Estimates for ideal, clean interfaces

With estimated r2SCAN+rVV10, we obtain for Pm-3m SmRh(110) on P6/mmm NdGa2(0001) an ideal work of separation of 2.61 J/m^2. With estimated r2SCAN+rVV10, we obtain for BaAg₅(10-10) on top of YGa₂(0001) an ideal work of separation of 2.15 J/m^2. With estimated r2SCAN+rVV10, we obtain for Al(111)/Ta₃N₅(011) (remark: this method failed its lab check) an ideal work of separation of 1.27 J/m^2. With estimated r2SCAN+rVV10, we obtain for YZn(100) on top of HfW₂(100) an ideal work of separation of 3.88 J/m^2. With estimated r2SCAN+rVV10, we obtain for Fm-3m YB12(111) on Fm-3m ThO2(111) (remark: this method failed a lab check: work of separation) an ideal work of separation of 1.62 J/m^2. Calculations on P-3m1 La2O3(0001) on R-3 CrGeTe3(0001) with estimated r2SCAN+rVV10 yield an ideal work of separation of 0.46 J/m^2. With estimated r2SCAN+rVV10, we obtain for CoSi(100) on top of FeSi(100) (remark: this method failed a lab check: work of separation) an ideal work of separation of 4.1 J/m^2. With estimated r2SCAN+rVV10, we obtain for Fm-3m CoSi2(110) on P4/mmm CoPt(001) an ideal work of separation of 4.26 J/m^2. With estimated r2SCAN+rVV10, we obtain for P6/mmm NbAu2(11-20) on C2/m Sr2Ru3O10(10-1) an ideal work of separation of 2.86 J/m^2. With estimated r2SCAN+rVV10, we obtain for TmIn₃(111) on top of hexagonal MoS₂(0001) (remark: this method failed a lab check: work of separation) an ideal work of separation of 0.69 J/m^2. With estimated r2SCAN+rVV10, we obtain for V₂AlC(0001) on top of WP₂(010) an ideal work of separation of 3.85 J/m^2. Calculations on Na(110) on top of BeSe(110) with estimated r2SCAN+rVV10 (remark: this method failed a lab check: work of separation) yield an ideal work of separation of 0.5 J/m^2. With estimated r2SCAN+rVV10, we obtain for hexagonal NbN(10-10) on top of LaBi(100) an ideal work of separation of 1.42 J/m^2. Calculations on TbHg(100) on top of BaWO₄(001) with estimated r2SCAN+rVV10 (remark: this method failed a lab check: work of separation) yield an ideal work of separation of 1.39 J/m^2. With estimated r2SCAN+rVV10, we obtain for TaP(101) on top of Ni₃Si(110) an ideal work of separation of 4.3 J/m^2. Calculations on P6/mmm NbB2(10-11) on F-43m YNiSb(100) with estimated r2SCAN+rVV10 (remark: this method failed a lab check: work of separation) yield an ideal work of separation of 2.41 J/m^2. With estimated r2SCAN+rVV10, we obtain for Be(0001)/Ti-terminated Ti₂AlC(0001) (remark: this method has passed no lab check, and failed one on pairs that react) an ideal work of separation of 4.43 J/m^2. Calculations on hexagonal C(0001) on top of AuZn(110) with estimated r2SCAN+rVV10 yield an ideal work of separation of 0.43 J/m^2. Calculations on RuB₂(110) on top of Sr₂Ta₂O₇(010) with estimated r2SCAN+rVV10 (remark: this method failed a lab check: work of separation) yield an ideal work of separation of 1.19 J/m^2. Calculations on CuAu(101)/YSi(010) with estimated r2SCAN+rVV10 (remark: this method has passed no lab check, and failed one on pairs that react) yield an ideal work of separation of 2.31 J/m^2. With estimated r2SCAN+rVV10, we obtain for Hf₃AlN(001) on top of RbNdS₂(0001) (remark: this method failed a lab check: work of separation) an ideal work of separation of 0.27 J/m^2. With estimated r2SCAN+rVV10, we obtain for LaPd₃(110) on top of CuInSe₂(101) (remark: this method failed a lab check: work of separation) an ideal work of separation of 1.94 J/m^2. Calculations on TaIr₃(100) on top of CrB(010) with estimated r2SCAN+rVV10 yield an ideal work of separation of 5.5 J/m^2. With estimated r2SCAN+rVV10, we obtain for Pm-3m TiTc(110) on Fm-3m ZrN(100) an ideal work of separation of 3.15 J/m^2. With estimated r2SCAN+rVV10, we obtain for Fe₃Si(100) on top of Li₂Te(111) (remark: this method failed a lab check: work of separation) an ideal work of separation of 0.92 J/m^2. With estimated r2SCAN+rVV10, we obtain for Pm-3m TbMg(110) on P213 RuSi(110) (remark: this method failed a lab check: work of separation) an ideal work of separation of 3.2 J/m^2. Calculations on SrSn(001) on top of LiC(112) with estimated r2SCAN+rVV10 (remark: this method failed a lab check: work of separation) yield an ideal work of separation of 0.67 J/m^2. Calculations on hexagonal NbN(10-11) on top of MoP(0001) with estimated r2SCAN+rVV10 yield an ideal work of separation of 4.89 J/m^2. With estimated r2SCAN+rVV10, we obtain for Fm-3m Ir(110) on Ia-3 La2O3(110) (remark: this method failed a lab check: work of separation) an ideal work of separation of 2.26 J/m^2. With estimated r2SCAN+rVV10, we obtain for Pm-3m Sc3InN(100) on R-3m Ca2AsI(0001) (remark: this method failed a lab check: work of separation) an ideal work of separation of 0.38 J/m^2. Calculations on WSi₂(001) on top of MoP₂(010) with estimated r2SCAN+rVV10 yield an ideal work of separation of 2.41 J/m^2. Calculations on GaAs(100) on top of Ba₂CaWO₆(001) with estimated r2SCAN+rVV10 yield an ideal work of separation of 1.46 J/m^2.